# Predictions of a model fitted to DFT for materials that may not exist

Q: What does ML-r²SCAN+rVV10 with HSE06 band edges give for monolayer ZrNCl on PtTe (remark: this method failed a lab check)?
A: The electron barrier is 0.29 eV.

Task: estimate the ML-r²SCAN+rVV10 with HSE06 band edges result for Td-WTe₂/monolayer GaSe (remark: this method failed a lab check).
Answer: electron barrier 1.26 eV

Q: What does ML-r²SCAN+rVV10 with HSE06 band edges give for monolayer ZrSe2 on Ti(10-11) (remark: this method failed a lab check)?
A: The electron barrier is 0.41 eV.

Q: What does ML-r²SCAN+rVV10 with HSE06 band edges give for Sn (101)/monolayer h-BN (remark: this method failed a lab check)?
A: The electron barrier is 2.82 eV.

Task: estimate the ML-r²SCAN+rVV10 with HSE06 band edges result for monolayer PdSe2 on AuAl2(111) (remark: this method failed a lab check).
Answer: electron barrier 0.93 eV

Q: What does ML-r²SCAN+rVV10 with HSE06 band edges give for Ag (110)/monolayer GaSe (remark: this method failed a lab check)?
A: The electron barrier is 0.53 eV.

Task: estimate the ML-r²SCAN+rVV10 with HSE06 band edges result for monolayer SnSe2 on NiSi2(110) (remark: this method failed a lab check).
Answer: electron barrier 0.12 eV

Q: What does ML-r²SCAN+rVV10 with HSE06 band edges give for Re (0001)/monolayer WSe₂ (remark: this method failed a lab check)?
A: The electron barrier is 0.68 eV.

Q: What does ML-r²SCAN+rVV10 with HSE06 band edges give for monolayer antimonene on Cu(110) (remark: this method failed a lab check)?
A: The electron barrier is 0.67 eV.

Q: What does ML-r²SCAN+rVV10 with HSE06 band edges give for Ni (111)/monolayer α-In₂Se₃ (tetrahedral In down) (remark: this method failed a lab check)?
A: The electron barrier is 0.25 eV.

Task: estimate the ML-r²SCAN+rVV10 with HSE06 band edges result for ZrSiS/monolayer MoSSe (Se side down) (remark: this method failed a lab check).
Answer: electron barrier 1.25 eV

Task: estimate the ML-r²SCAN+rVV10 with HSE06 band edges result for In (101)/monolayer Bi₂Te₃ (remark: this method failed a lab check).
Answer: electron barrier -0.78 eV

Task: estimate the ML-r²SCAN+rVV10 with HSE06 band edges result for Cr (100)/monolayer MoSe₂ (remark: this method failed a lab check).
Answer: electron barrier 0.77 eV

Task: estimate the ML-r²SCAN+rVV10 with HSE06 band edges result for V (110)/monolayer α-In₂Se₃ (tetrahedral In down) (remark: this method failed a lab check).
Answer: electron barrier 0.55 eV

Task: estimate the ML-r²SCAN+rVV10 with HSE06 band edges result for monolayer MoSe2 on TiS2 (remark: this method failed a lab check).
Answer: electron barrier 1.73 eV

Q: What does ML-r²SCAN+rVV10 with HSE06 band edges give for Bi (011̄2)/monolayer antimonene (remark: this method failed a lab check)?
A: The electron barrier is 0.72 eV.

Q: What does ML-r²SCAN+rVV10 with HSE06 band edges give for monolayer α-In2Se3 (tetrahedral In down) on NbS2 (remark: this method failed a lab check)?
A: The electron barrier is 1.38 eV.

Task: estimate the ML-r²SCAN+rVV10 with HSE06 band edges result for AuAl₂ (111)/monolayer HfSe₂ (remark: this method failed a lab check).
Answer: electron barrier 0.21 eV

Q: What does ML-r²SCAN+rVV10 with HSE06 band edges give for VS₂/monolayer HfSe₂ (remark: this method failed a lab check)?
A: The electron barrier is 0.77 eV.

Task: estimate the ML-r²SCAN+rVV10 with HSE06 band edges result for NbC (100)/monolayer MoTe₂ (remark: this method failed a lab check).
Answer: electron barrier 0.25 eV

Task: estimate the ML-r²SCAN+rVV10 with HSE06 band edges result for PtTe₂/monolayer α-In₂Se₃ (octahedral In down) (remark: this method failed a lab check).
Answer: electron barrier -0.41 eV

Task: estimate the ML-r²SCAN+rVV10 with HSE06 band edges result for Al (100)/monolayer HfSe₂ (remark: this method failed a lab check).
Answer: electron barrier 0.26 eV

Task: estimate the ML-r²SCAN+rVV10 with HSE06 band edges result for AuIn₂ (111)/monolayer HfSe₂ (remark: this method failed a lab check).
Answer: electron barrier 0.21 eV

Task: estimate the ML-r²SCAN+rVV10 with HSE06 band edges result for monolayer MoSi2N4 on Sn(100) (remark: this method failed a lab check).
Answer: electron barrier 0.44 eV